Values estimated by a neural network (not simulated directly)

According to ML-r2SCAN+rVV10, ZrSnS3 in Pnma (at 300 K) has an isotopically pure lattice thermal conductivity of 2.07 W/(m·K).
According to ML-DFT-r2SCAN, FrSrAs in P4/nmm (at 300 K) has an isotopically pure lattice thermal conductivity of 0.81 W/(m·K).
At the ML-DFT-r2SCAN level, Na2B2SeS3 in C2 shows a lattice contribution to the thermal conductivity at 300 K (directional average, single isotope per element, r2SCAN + BTE) of 1.31 W/(m·K).
At the ML-DFT-r2SCAN level, TmAgS2 in P-42_1m shows a lattice contribution to the thermal conductivity at 300 K (directional average, single isotope per element, r2SCAN + BTE) of 1.70 W/(m·K).
At the ML-DFT-r2SCAN level, Y2MoO4(SeO3)2 in P-1 shows a lattice contribution to the thermal conductivity at 300 K (directional average, single isotope per element, r2SCAN + BTE) of 2.24 W/(m·K).
According to ML-DFT-r2SCAN, NbCuO3F in Cm (at 300 K) has an isotopically pure lattice thermal conductivity of 6.1 W/(m·K).
According to ML-r2SCAN+rVV10, Cs2Mn3S4 in Ibam (temperature: 300) has a lattice contribution to the thermal conductivity at 300 K (directional average, single isotope per element, r2SCAN + BTE) of 2.06 W/(m·K).
According to ML-r2SCAN+rVV10, CaPb2SnTe4 in P-1 (temperature: 300) has a lattice contribution to the thermal conductivity at 300 K (directional average, single isotope per element, r2SCAN + BTE) of 0.85 W/(m·K).
At the ML-DFT-r2SCAN level, BaAl2SiO3N2 in P212121 (at 300 K) shows an isotopically pure lattice thermal conductivity of 3.06 W/(m·K).
According to ML-DFT-r2SCAN, fergusonite YbNbO4 has a lattice contribution to the thermal conductivity at 300 K (directional average, single isotope per element, r2SCAN + BTE) of 5.1 W/(m·K).
At the ML-r2SCAN+rVV10 level, KFeSeS in Cc shows a lattice contribution to the thermal conductivity at 300 K (directional average, single isotope per element, r2SCAN + BTE) of 0.96 W/(m·K).
At the ML-DFT-r2SCAN level, Ru3Al2Ge2Si in P-4n2 (temperature: 300) shows a lattice contribution to the thermal conductivity at 300 K (directional average, single isotope per element, r2SCAN + BTE) of 2.50 W/(m·K).
According to ML-r2SCAN+rVV10, In2SbP in P-4m2 has a lattice contribution to the thermal conductivity at 300 K (directional average, single isotope per element, r2SCAN + BTE) of 13.5 W/(m·K).
According to ML-DFT-r2SCAN, Li4Hf6Ga5O20 in Pmmm (at 300 K) has an isotopically pure lattice thermal conductivity of 3.6 W/(m·K).
At the ML-DFT-r2SCAN level, K2S3 in Cmc21 shows a lattice contribution to the thermal conductivity at 300 K (directional average, single isotope per element, r2SCAN + BTE) of 1.03 W/(m·K).
At the ML-DFT-r2SCAN level, BaLi4Fe2O5 in Cc (at 300 K) shows an isotopically pure lattice thermal conductivity of 2.23 W/(m·K).
At the ML-DFT-r2SCAN level, HgInCrS4 in Imma (at 300 K) shows an isotopically pure lattice thermal conductivity of 2.57 W/(m·K).
According to ML-DFT-r2SCAN, La(SeO4)F in C2/m (at 300 K) has an isotopically pure lattice thermal conductivity of 1.29 W/(m·K).
At the ML-r2SCAN+rVV10 level, BeInGaSe4 in I-4 (at 300 K) shows an isotopically pure lattice thermal conductivity of 7.8 W/(m·K).
At the ML-r2SCAN+rVV10 level, Ra2GePb6Se9 in Amm2 (at 300 K) shows an isotopically pure lattice thermal conductivity of 0.54 W/(m·K).
According to ML-DFT-r2SCAN, Zr3WN6 in Cmc21 has a lattice contribution to the thermal conductivity at 300 K (directional average, single isotope per element, r2SCAN + BTE) of 6.9 W/(m·K).
At the ML-r2SCAN+rVV10 level, Cs6Bi4Se3S9 in P-1 (temperature: 300) shows a lattice contribution to the thermal conductivity at 300 K (directional average, single isotope per element, r2SCAN + BTE) of 0.301 W/(m·K).
At the ML-DFT-r2SCAN level, NdVGa6Si3O19 in P2 shows a lattice contribution to the thermal conductivity at 300 K (directional average, single isotope per element, r2SCAN + BTE) of 2.98 W/(m·K).
According to ML-DFT-r2SCAN, KRb3Hf3Re2N10 in Pmmm (temperature: 300) has a lattice contribution to the thermal conductivity at 300 K (directional average, single isotope per element, r2SCAN + BTE) of 2.34 W/(m·K).
At the ML-DFT-r2SCAN level, Zn5Al2S8 in C2 (at 300 K) shows an isotopically pure lattice thermal conductivity of 11.8 W/(m·K).
At the ML-DFT-r2SCAN level, Ca7Cu17O24 in Pmm2 (temperature: 300) shows a lattice contribution to the thermal conductivity at 300 K (directional average, single isotope per element, r2SCAN + BTE) of 3.8 W/(m·K).
According to ML-DFT-r2SCAN, Pr2Sn2O7 in Fd-3m (at 300 K) has an isotopically pure lattice thermal conductivity of 6.4 W/(m·K).
According to ML-DFT-r2SCAN, YTiZnCoF11 in Cc (at 300 K) has an isotopically pure lattice thermal conductivity of 1.47 W/(m·K).
According to ML-r2SCAN+U, Mg2MnZn2CoO7 in I-42m (at 300 K) has an isotopically pure lattice thermal conductivity of 25.8 W/(m·K).
At the ML-DFT-r2SCAN level, Mn2GaCrS4 in P-3m1 shows a lattice contribution to the thermal conductivity at 300 K (directional average, single isotope per element, r2SCAN + BTE) of 5.8 W/(m·K).
At the ML-r2SCAN+rVV10 level, MgAlSbSe in R3m (at 300 K) shows an isotopically pure lattice thermal conductivity of 17.6 W/(m·K).
According to ML-DFT-r2SCAN, Bi3MgAlS7 in P6_3 (at 300 K) has an isotopically pure lattice thermal conductivity of 1.03 W/(m·K).